Machine-learning estimates for possibly hypothetical materials (not calculations)

| compound | space group | case | method | remark | result |
|---|---|---|---|---|---|
| KMnCl2F | P2221 | - | ML-r2SCAN+rVV10 | - | mh 9.4 m₀ |
| orthorhombic CuSc2 intermetallic | Pnma | - | ML-r²SCAN | - | estimated VBM–CBM gap 0.00 eV |
| RhTe2 on GaAs(110) | - | - | ML-r2SCAN with HSE06 band edges | this method failed a lab check | electron Schottky barrier 0.79 eV |
| hexagonal Tb3CuSnO7 (terbium copper tin oxide) | P63 | Sn-on-Tb antisite defect, Δμ at the growth limit of lowest defect ΔHf | ML-r2SCAN with HSE06 band edges | further charges may be stable | formation energy (EF = Eg/2) 1.18 eV |
| interface of AlxGa1−xSb (x = 0.9375) with In0.5Al0.1875Ga0.3125As on a (110) InP substrate | - | - | ML-HSE06 + SOC | this method failed a lab check | barrier height for holes going from the first layer to the second layer 0.64 eV |
| tetragonal B2CS | I-42d | B-site Co | an ML model of the study of a defect (r2SCAN, against HSE06's band edges) | further charges may be stable | formation energy of the defect with the Fermi level at mid-gap, under growth conditions that favour it 3.62 eV |
| K2LiSbO3 | P21/m | temperature: 300 | ML-r²SCAN | - | isotope-pure κph at room temperature, averaged over directions (BTE, r2SCAN) 1.31 W m-1 K-1 |
| cubic ordered Ba0.25Sr0.75F2 | Pm-3m | F-site O | ML-r2SCAN with HSE06 band edges | further charges may be stable | donor level (+/0) above Ev 1.71 eV |
| amorphous Ge0.2Sb0.63Se0.17 | - | - | ML-r2SCAN+rVV10 | a learned potential made the glass | elastic modulus (E) 33.9 GPa |
| monoclinic LaY6ZrTaN6 | P21/m | - | ML-r²SCAN | - | elastic shear modulus 73 GPa |
| Cs3Bi2V3O12 | R-3c | (01-12) surface | ML-r²SCAN | - | specific surface energy 0.30 J/m2 |
| amorphous Zn59Ag41 oxide | - | - | ML-r²SCAN | a learned potential made the glass | dielectric constant κ (static) 14.7 |
| hexagonal lanthanum | P63/mmc | Mg at infinite dilution | ML-r²SCAN | - | enthalpy of dissolution of the solute from its elemental form -0.10 eV |
| monoclinic NiCu4Zn3 intermetallic | C2/m | - | ML-r²SCAN | - | ΔEf -0.09 eV/atom |
| In0.5625Al0.4375Sb/In0.1875Ga0.8125Sb on In0.875Al0.125As(001) | - | - | ML-HSE06 + SOC | this method failed a lab check | barrier height for electrons going from the first layer to the second layer -0.28 eV |
| amorphous Si72Sn12P9B7 oxide | - | - | ML-r2SCAN with HSE06's shift | a learned potential made the glass; this method failed a lab check | estimated band gap energy by the Tauc method 5.29 eV |